Machine-learning estimates, not calculations

Within surrogate r2SCAN+rVV10, the hexagonal Be (0001)/rhombohedral SrCN2 (01-12) interface (remark: this method failed a lab check: work of separation) is found to have an interfacial work of separation of 0.82 J m⁻².